Properties predicted by machine learning for real and hypothetical materials (not simulated directly)

Compound & Space group & Case & Functional & Frequency below which heat is carried (90%) [cm-1] \\
\hline
Ba$_2$BeMoO$_6$ & Fm-3m & at 300 K & ML-r²SCAN & 265 \\